ML estimates for known or invented materials (not calculations).

ML-r²SCAN run on strontium tin oxide Sr₂SnO₄ in P6̄2m, hexagonal finished: static k value = 14.7
ML-r2SCAN+rVV10 and HSE06 run on Pb2Cu(OH)4I2 in P4mm finished: static k value = 14.6
ML-r2SCAN+U and HSE06 run on strontium manganese tin oxide Sr₃MnSn₂O₉ in P3̄m1, trigonal finished: static k value = 24.2
ML-HSEsol run on calcium strontium tin chloride Ca₅Sr₂SnCl₁₆ in Cm, monoclinic finished: static k value = 9.3
ML-r²SCAN run on strontium scandium silver selenide Sr₂ScAg₅Se₆ in C2/m, monoclinic finished: static k value = 19.2
ML-PBEsol+U run on NiTa2O6 in Pbcn finished: static k value = 25.6
ML-r²SCAN run on Ca₁₂Ga₁₀Ge₉S₉O₃₆ in Cmm2, orthorhombic finished: static k value = 9.9
ML-r²SCAN run on H₂O₂Se in P3̄m1, trigonal finished: static k value = 9.4
ML-r2SCAN+U and HSE06 run on Ca2AlScO5 in Ima2 finished: static k value = 14.4
ML-HSEsol run on rubidium strontium chloride RbSrCl₃ in Cmcm, orthorhombic finished: static k value = 6.41
ML-r2SCANh run on SrP₈N₁₄ in Cmcm, orthorhombic finished: static k value = 8.9
ML-r2SCAN+U and HSE06 run on V(YO₄)F in C2/c, monoclinic finished: static k value = 9.7
ML-r²SCAN run on Mg3(BO3)As in P63/mmc finished: static k value = 11.2
ML-r²SCAN run on NaTaTeO6 in R3 finished: static k value = 19.0
ML-PBEsol+U run on Y₂₃Fe₈SbO₄₈ in P1, triclinic finished: static k value = 16.8
ML-r2SCANh run on GeSeTe in I2₁2₁2₁, orthorhombic finished: static k value = 10.9
ML-HSE06 run on copper iron niobium oxide Cu₂Fe₃Nb₂O₁₂ in P1̄, triclinic finished: static k value = 20.2
ML-r2SCAN and HSE06 run on Pb₂Ge(BS₃)₂ in P1̄, triclinic finished: static k value = 23.4
ML-r²SCAN run on Rb₆La₂CN₂O₅ in P4̄, tetragonal finished: static k value = 13.5
ML-r2SCAN and r2SCAN+rVV10 run on Bi₂Te₂Se in R3̄m, rhombohedral finished: static k value = 62.3
ML-r²SCAN run on Pb4WTi3O12 in I4mm finished: static k value = 58.8
ML-r²SCAN run on cadmium vanadium oxide Cd₂V₂O₇ in P2₁/c, monoclinic finished: static k value = 10.6
ML-r²SCAN run on La₃Gd₆Al₂GaO₁₈ in R3̄, rhombohedral finished: static k value = 27.6
ML-r²SCAN run on CaAgP₃O₉ in P1̄, triclinic finished: static k value = 6.9
ML-r²SCAN run on MgCd₄Ge₂Te₆Se in C2/c, monoclinic finished: static k value = 37.8
ML-r²SCAN run on K2LiTb3V12O36 in P1 finished: static k value = 11.0
ML-PBEsol+U run on calcium yttrium nickel oxide CaY₂NiO₆ in P2₁/c, monoclinic finished: static k value = 18.8
ML-r2SCAN and HSE06 run on Er₂Cu(SO₄)₂(WO₃)₂ in P1̄, triclinic finished: static k value = 9.8
ML-r2SCAN and r2SCAN+rVV10 run on barium yttrium indium sulfide Ba₃YInS₆ in R3̄c, rhombohedral finished: static k value = 14.2
ML-r2SCAN+U and HSE06 run on promethium titanium oxide PmTiO₃ in Pnma, orthorhombic finished: static k value = 19.7
ML-r²SCAN run on NaMg₂(SeO₃)₂(OH) in Pnma, orthorhombic finished: static k value = 6.7
ML-r2SCAN+U and HSE06 run on Rb₆Li₂Mn₂CuSbCl₁₈ in Pc, monoclinic finished: static k value = 9.3